Surrogate-model predictions

formula & space group & system & method & remark & thermodynamic +7/+5 level above the valence band [eV] \\
\hline
monoclinic HfO2 & P21/c & As substituting for O paired with Sn on the Hf sublattice at nearest-neighbour distance & ML-predicted HSE06 & shallow levels aren't counted & 0.69 \\